Values estimated by a neural network for real and hypothetical materials

| Formula | Functional | Remark | Estimated Tauc gap [eV] |
|---|---|---|---|
| amorphous Ta52Sr48 oxide | ML-r2SCAN with HSE06's shift | a learned potential made the glass; this method failed a lab check | 5.2 |
| amorphous Ga21P23Si13Se43 | ML-r2SCAN with HSE06's shift | a learned potential made the glass; this method failed a lab check | 1.8 |
| amorphous Ta47Te36Mg17 oxide | ML-r2SCAN with HSE06's shift | a learned potential made the glass; this method failed a lab check | 4.1 |
| amorphous Zr0.69B0.18Y0.13O0.601N0.83 | ML-r2SCAN with HSE06's shift | a learned potential made the glass; this method failed a lab check | 3.0 |
| amorphous 65.3Ta2O5-19.8CaO-14.9PbO (mol%) | ML-r2SCAN with HSE06's shift | a learned potential made the glass; this method failed a lab check | 4.5 |
| amorphous Si30Te58Se12 | ML-r2SCAN with HSE06's shift | a learned potential made the glass; this method failed a lab check | 1.2 |
| amorphous Sn18Si82 | ML-r2SCAN with HSE06's shift | a learned potential made the glass; this method failed a lab check | 0.9 |
| amorphous Hf0.59Sc0.25Al0.16O0.718N0.718 | ML-r2SCAN with HSE06's shift | a learned potential made the glass; this method failed a lab check | 3.4 |
| amorphous 53.8P2O5-46.2ZrO2 (mol%) | ML-r2SCAN with HSE06's shift | a learned potential made the glass; this method failed a lab check | 5.9 |
| amorphous 49.5Al2O3-19.6Ga2O3-17.8Bi2O3-13.1TiO2 (mol%) | ML-r2SCAN with HSE06's shift | a learned potential made the glass; this method failed a lab check | 4.1 |
| amorphous Si0.96La0.04O0.067N1.275 | ML-r2SCAN with HSE06's shift | a learned potential made the glass; this method failed a lab check | 4.5 |
| amorphous Ge58Sr21S21 | ML-r2SCAN with HSE06's shift | a learned potential made the glass; this method failed a lab check | 1.1 |
| amorphous Zr0.37Al0.33Si0.3O0.734N0.734 | ML-r2SCAN with HSE06's shift | a learned potential made the glass; this method failed a lab check | 3.6 |
| amorphous Ta52Si29Zr19 oxide | ML-r2SCAN with HSE06's shift | a learned potential made the glass; this method failed a lab check | 5.0 |
| amorphous Ga27Ge10Se63 | ML-r2SCAN with HSE06's shift | a learned potential made the glass; this method failed a lab check | 1.6 |
| amorphous Mo26As8Te66 | ML-r2SCAN with HSE06's shift | a learned potential made the glass; this method failed a lab check | 1.1 |
| amorphous 65.2B2O3-26.1CaO-8.7Al2O3 (mol%) | ML-r2SCAN with HSE06's shift | a learned potential made the glass; this method failed a lab check | 7.2 |
| glassy Si34.2La3.6B2.4O24.5N35.3 | ML-r2SCAN with HSE06's shift | a learned potential made the glass; this method failed a lab check | 4.8 |
| amorphous Zr0.88Y0.12O0.204N1.157 | ML-r2SCAN with HSE06's shift | a learned potential made the glass; this method failed a lab check | 2.7 |
| amorphous 63.9MgO-21.8La2O3-14.3Y2O3 (mol%) | ML-r2SCAN with HSE06's shift | a learned potential made the glass; this method failed a lab check | 5.1 |
| amorphous 56.5Y2O3-24.2ZrO2-14.5SiO2-4.8Li2O (mol%) | ML-r2SCAN with HSE06's shift | a learned potential made the glass; this method failed a lab check | 5.4 |
| amorphous 29.6Al2O3-51.9SiO2-18.5Y2O3 (mol%) | ML-r2SCAN with HSE06's shift | a learned potential made the glass; this method failed a lab check | 6.3 |
| amorphous Te46Se54 | ML-r2SCAN with HSE06's shift | a learned potential made the glass; this method failed a lab check | 0.8 |
| amorphous 62Sc2O3-38La2O3 (mol%) | ML-r2SCAN with HSE06's shift | a learned potential made the glass; this method failed a lab check | 5.3 |
| amorphous Si0.61La0.34Al0.05O1.572N0.155 | ML-r2SCAN with HSE06's shift | a learned potential made the glass; this method failed a lab check | 5.6 |
| amorphous 78B2O3-16.5TiO2-5.5Ta2O5 (mol%) | ML-r2SCAN with HSE06's shift | a learned potential made the glass; this method failed a lab check | 5.0 |
| amorphous Ge38Si8Te37Se17 | ML-r2SCAN with HSE06's shift | a learned potential made the glass; this method failed a lab check | 0.6 |
| amorphous Al24Ga29Se47 | ML-r2SCAN with HSE06's shift | a learned potential made the glass; this method failed a lab check | 1.9 |
| amorphous Si81Ca19 oxide | ML-r2SCAN with HSE06's shift | a learned potential made the glass; this method failed a lab check | 6.9 |
| amorphous Mo86Zr14 oxide | ML-r2SCAN with HSE06's shift | a learned potential made the glass; this method failed a lab check | 4.0 |
| amorphous Sb51S29Te20 | ML-r2SCAN with HSE06's shift | a learned potential made the glass; this method failed a lab check | 0.7 |
| amorphous Sc73Ge17La10 oxide | ML-r2SCAN with HSE06's shift | a learned potential made the glass; this method failed a lab check | 5.4 |